Estimated by a model fitted to DFT

At the surrogate HSE06 level, vacancy-mediated Ti_Si (V_Si partner) in charge state -1 in 3C-SiC shows a long-range migration barrier of 4.44 eV.

According to ML-HSE06, F on O's site next to Se on O's site in monoclinic HfO2 [P21/c] (remark: shallow levels aren't counted) has a +5/+3 level, VBM-referenced of 0.93 eV.